amorphous Ga49In26W25 oxide was studied in ML-r²SCAN+rVV10 (remark: a learned potential made the glass), where its average cation CN equals 4.96. amorphous Nb72P28 oxynitride with 30% N was studied in ML-r²SCAN+rVV10 (remark: a learned potential made the glass), where its average cation CN equals 4.98. non-crystalline (ZrO<sub>2</sub>)<sub>0.693</sub>(Nb<sub>2</sub>O<sub>5</sub>)<sub>0.216</sub>(Ta<sub>2</sub>O<sub>5</sub>)<sub>0.059</sub>(Al<sub>2</sub>O<sub>3</sub>)<sub>0.033</sub> was studied in ML-r²SCAN+rVV10 (remark: a learned potential made the glass), where its average cation CN equals 6.14. Within ML-r²SCAN+rVV10, non-crystalline (SiO<sub>2</sub>)<sub>0.475</sub>(Al<sub>2</sub>O<sub>3</sub>)<sub>0.144</sub>(CaO)<sub>0.275</sub>(B<sub>2</sub>O<sub>3</sub>)<sub>0.106</sub> (remark: a learned potential made the glass) is found to have an average cation CN of 4.37. amorphous Ag57Ga32Zn11 oxide was studied in ML-r²SCAN+rVV10 (remark: a learned potential made the glass), where its average cation CN equals 4.71. non-crystalline (SiO<sub>2</sub>)<sub>0.52</sub>(TeO<sub>2</sub>)<sub>0.48</sub> was studied in ML-r²SCAN+rVV10 (remark: a learned potential made the glass), where its average cation CN equals 4.03. amorphous La64Al36 oxynitride with 50% N was studied in ML-r²SCAN+rVV10 (remark: a learned potential made the glass), where its average cation CN equals 5.25. amorphous In44Sb34Zr22 oxide was studied in ML-r²SCAN+rVV10 (remark: a learned potential made the glass), where its average cation CN equals 5.79. non-crystalline (Nb<sub>2</sub>O<sub>5</sub>)<sub>0.471</sub>(ZrO<sub>2</sub>)<sub>0.353</sub>(TiO<sub>2</sub>)<sub>0.176</sub> was studied in ML-r²SCAN+rVV10 (remark: a learned potential made the glass), where its average cation CN equals 5.83. Within ML-r²SCAN+rVV10, non-crystalline (HfO<sub>2</sub>)<sub>0.59</sub>(Nb<sub>2</sub>O<sub>5</sub>)<sub>0.205</sub>(TiO<sub>2</sub>)<sub>0.205</sub> (remark: a learned potential made the glass) is found to have an average cation CN of 6.07. Within ML-r²SCAN+rVV10, amorphous Al80Hf20 oxynitride with 45% N (remark: a learned potential made the glass) is found to have an average cation CN of 4.54. amorphous Si76P24 oxynitride with 67% N was studied in ML-r²SCAN+rVV10 (remark: a learned potential made the glass), where its average cation CN equals 4.01. amorphous Ta78Ca18Hf4 oxide was studied in ML-r²SCAN+rVV10 (remark: a learned potential made the glass), where its average cation CN equals 5.89. amorphous Ta52Al28Zr20 oxynitride with 12% N was studied in ML-r²SCAN+rVV10 (remark: a learned potential made the glass), where its average cation CN equals 5.49. non-crystalline (Ga<sub>2</sub>O<sub>3</sub>)<sub>0.325</sub>(SnO<sub>2</sub>)<sub>0.45</sub>(SiO<sub>2</sub>)<sub>0.225</sub> was studied in ML-r²SCAN+rVV10 (remark: a learned potential made the glass), where its average cation CN equals 4.94. amorphous Si50P18La18Ti14 oxide was studied in ML-r²SCAN+rVV10 (remark: a learned potential made the glass), where its average cation CN equals 4.69. non-crystalline (HfO<sub>2</sub>)<sub>0.603</sub>(TeO<sub>2</sub>)<sub>0.339</sub>(Ta<sub>2</sub>O<sub>5</sub>)<sub>0.058</sub> was studied in ML-r²SCAN+rVV10 (remark: a learned potential made the glass), where its average cation CN equals 5.53. Within ML-r²SCAN+rVV10, amorphous Ni60Nb26Ge10Te4 oxide (remark: a learned potential made the glass) is found to have an average cation CN of 5.02. non-crystalline Si<sub>0.77</sub>Al<sub>0.17</sub>Y<sub>0.06</sub>O<sub>1.747</sub>N<sub>0.092</sub> was studied in ML-r²SCAN+rVV10 (remark: a learned potential made the glass), where its average cation CN equals 4.13. non-crystalline (Ta<sub>2</sub>O<sub>5</sub>)<sub>0.639</sub>(BaO)<sub>0.361</sub> was studied in ML-r²SCAN+rVV10 (remark: a learned potential made the glass), where its average cation CN equals 6.27. Within ML-r²SCAN+rVV10, non-crystalline (B<sub>2</sub>O<sub>3</sub>)<sub>0.37</sub>(SiO<sub>2</sub>)<sub>0.411</sub>(ZnO)<sub>0.219</sub> (remark: a learned potential made the glass) is found to have an average cation CN of 3.47. Within ML-r²SCAN+rVV10, amorphous Si78Ni18Pb4 oxide (remark: a learned potential made the glass) is found to have an average cation CN of 4.07. Within ML-r²SCAN+rVV10, non-crystalline (Al<sub>2</sub>O<sub>3</sub>)<sub>0.468</sub>(La<sub>2</sub>O<sub>3</sub>)<sub>0.333</sub>(SiO<sub>2</sub>)<sub>0.198</sub> (remark: a learned potential made the glass) is found to have an average cation CN of 5.28. Within ML-r²SCAN+rVV10, non-crystalline (SiO<sub>2</sub>)<sub>0.82</sub>(ZnO)<sub>0.13</sub>(SrO)<sub>0.05</sub> (remark: a learned potential made the glass) is found to have an average cation CN of 4.08. non-crystalline (SnO<sub>2</sub>)<sub>0.741</sub>(In<sub>2</sub>O<sub>3</sub>)<sub>0.176</sub>(GeO<sub>2</sub>)<sub>0.082</sub> was studied in ML-r²SCAN+rVV10 (remark: a learned potential made the glass), where its average cation CN equals 5.76. non-crystalline Ta<sub>0.96</sub>Al<sub>0.04</sub>O<sub>1.361</sub>N<sub>0.733</sub> was studied in ML-r²SCAN+rVV10 (remark: a learned potential made the glass), where its average cation CN equals 5.39. amorphous Sn63W19Al18 oxide was studied in ML-r²SCAN+rVV10 (remark: a learned potential made the glass), where its average cation CN equals 5.55. amorphous Te40Si22Al22Hf16 oxide was studied in ML-r²SCAN+rVV10 (remark: a learned potential made the glass), where its average cation CN equals 4.40. Within ML-r²SCAN+rVV10, non-crystalline (Al<sub>2</sub>O<sub>3</sub>)<sub>0.224</sub>(SiO<sub>2</sub>)<sub>0.435</sub>(B<sub>2</sub>O<sub>3</sub>)<sub>0.136</sub>(GeO<sub>2</sub>)<sub>0.204</sub> (remark: a learned potential made the glass) is found to have an average cation CN of 3.90. Within ML-r²SCAN+rVV10, non-crystalline (HfO<sub>2</sub>)<sub>0.768</sub>(ZrO<sub>2</sub>)<sub>0.179</sub>(Y<sub>2</sub>O<sub>3</sub>)<sub>0.053</sub> (remark: a learned potential made the glass) is found to have an average cation CN of 6.48. non-crystalline (SnO<sub>2</sub>)<sub>0.508</sub>(SiO<sub>2</sub>)<sub>0.343</sub>(In<sub>2</sub>O<sub>3</sub>)<sub>0.105</sub>(ZrO<sub>2</sub>)<sub>0.044</sub> was studied in ML-r²SCAN+rVV10 (remark: a learned potential made the glass), where its average cation CN equals 5.22. amorphous Zr55Co25Si20 oxynitride with 5% N was studied in ML-r²SCAN+rVV10 (remark: a learned potential made the glass), where its average cation CN equals 5.51.